interface of GaP with GaAs on a (110) Zn0.8125Cd0.1875S substrate | ML-HSE06+SOC (remark: this method failed a lab check) | conduction band offset of the second layer with respect to the first layer: -0.17 eV
interface of Ge1−xSnx (x = 0.03125) with InxGa1−xP (x = 0.375) on a (001) GaAs substrate | ML-HSE06+SOC (remark: this method failed a lab check) | conduction band offset of the second layer with respect to the first layer: 0.29 eV
interface of InxGa1−xAs (x = 0.125) with InxAl1−xP (x = 0.1875) on a (001) GaP substrate | ML-HSE06+SOC (remark: this method failed a lab check) | conduction band offset of the second layer with respect to the first layer: -0.27 eV
interface of ZnxCd1−xSe (x = 0.25) with Zn0.1875Cd0.25Mg0.5625S0.4375Se0.1875Te0.375 on a (001) InP substrate | ML-HSE06+SOC (remark: this method failed a lab check) | conduction band offset of the second layer with respect to the first layer: 0.83 eV
interface of InxAl1−xP (x = 0.8125) with GaSb on a (001) InP substrate | ML-HSE06+SOC (remark: this method failed a lab check) | conduction band offset of the second layer with respect to the first layer: 0.32 eV
interface of InxGa1−xP (x = 0.875) with GaP1−xSbx (x = 0.75) on a (001) InP substrate | ML-HSE06+SOC (remark: this method failed a lab check) | conduction band offset of the second layer with respect to the first layer: 0.41 eV
interface of AlSb1−xPx (x = 0.625) with AlxGa1−xAs (x = 0.9375) on a (110) GaAs0.625P0.375 substrate | ML-HSE06+SOC (remark: this method failed a lab check) | conduction band offset of the second layer with respect to the first layer: 0.26 eV
interface of InxGa1−xSb (x = 0.4375) with In0.5Al0.5As0.3125Sb0.6875 on a (001) InAs0.6875P0.3125 substrate | ML-HSE06+SOC (remark: this method failed a lab check) | conduction band offset of the second layer with respect to the first layer: 0.18 eV